Estimates from a network trained on simulations for real and hypothetical materials.

Al0.5Ga0.5As–GaP0.4375Sb0.5625 heterointerface on a (001) GaAs substrate
functional: ML-HSE06 with spin–orbit coupling
remark: this method failed a lab check
band offset CBM(GaP0.4375Sb0.5625) − CBM(Al0.5Ga0.5As): -0.04 eV

AlP0.375Sb0.625/Al0.3125Ga0.6875As on InP(001)
functional: ML-HSE06 with spin–orbit coupling
remark: this method failed a lab check
band offset CBM(Al0.3125Ga0.6875As) − CBM(AlP0.375Sb0.625): -0.24 eV

TaInO3 in No. 14
functional: ML-r²SCAN+rVV10
elastic shear modulus: 44.6 GPa

Ti2SiSb3 in No. 115
functional: ML-DFT-r2SCAN
elastic shear modulus: 70 GPa

SmAuAs2 in Pnma
functional: ML-DFT-r2SCAN
free-carrier plasma frequency: 2.34 eV

PdS2 monolayer on a TaC(100) electrode
functional: ML-r²SCAN+rVV10
unrelaxed work of separation W_sep: 1.19 J/m2

NaBr·2H2O in No. 14, Pd_{Na}
functional: ML-r²SCAN+rVV10 with HSE06 band edges
remark: further charges may be stable
(+/0) defect level above the top of the valence band: 2.67 eV

Al8As7P in No. 216, As_{P}, in the growth that favours it most
functional: ML-r²SCAN with HSE06 band edges
remark: further charges may be stable
E_form (E_F at midgap): -0.11 eV

non-crystalline silicon aluminum tantalum oxide (Si0.57Al0.39Ta0.04O1.825)
functional: an ML model of a learned potential
mass density ρ_m: 2.60 g/cm^3

GeO5Ta in No. 9
functional: ML-DFT-HSE06
high-frequency dielectric constant: 3.65

CoFe5N6 in C2, (11-2) surface
functional: ML-DFT-r2SCAN
E_surf: 1.40 J/m2

MgO2H2(0001)/CaS(100)
functional: ML-r²SCAN+rVV10
remark: this method failed a lab check
interface separation energy: 0.40 J/m2